Estimates, from a fitted model

For each compound: ML-estimated transverse velocity [m/s]; ML-estimated bulk modulus K [GPa]; ML-estimated shear modulus [GPa]; ML-estimated thermal conductivity [W/(cm K)]
V3Se, 3583, 179, 94, 0.107
Zr3CoC2, 3687, 175, 92, 0.124
PrAsS, 2805, 85, 47.6, 0.0221
InFeTe2, 1609, 31.8, 16.5, 0.0150
MnNiP, 3375, 131, 77, 0.069
Cs2GeNiF8, 1876, 32.7, 16.3, 0.0113
Mg0.94Cd0.06, 2970, 36.1, 18.9, 0.84
Mn7Ge, 3051, 104, 70, 0.074
YSi0.2Zn0.8 [Pm-3m], 2842, 66, 41.1, 0.089
Cu2In0.17Si0.83Se3, 2155, 60, 24.0, 0.0133
Co0.05Fe0.95, 3136, 159, 78, 0.62
Ag2S0.98Se0.02, 1174, 63, 11.3, 0.00329
Fe0.7Cu0.3Cr2S4, 3152, 86, 39.8, 0.0287
K2AgAsW2O10, 2127, 59, 24.7, 0.0107
CoSb6Pt, 2426, 99, 48.4, 0.0359
SeO, 1612, 18.6, 10.8, 0.0374
Ag2S0.88Se0.12, 1167, 60, 11.0, 0.00269
Hf3AlCN, 3416, 192, 126, 0.175
ZnSiNi2Bi2, 1921, 84, 32.9, 0.186
La1.8Nd0.2O3, 2780, 119, 47.5, 0.0226
Ba(HSe)2, 1492, 19.0, 8.8, 0.0201
NaFeP, 3142, 56, 37.4, 0.080
Sm3LaO6, 2828, 137, 57, 0.0191
CaFeGe2O6, 3188, 108, 49.3, 0.0368